Learned estimates of DFT results for known or invented materials

ML-r²SCAN+U+rVV10 run on Au3VSe4 (P-43m) finished: B_0 = 35.2 GPa
ML-r²SCAN run on Sc2Co2Sn (C2/c) finished: B_0 = 98 GPa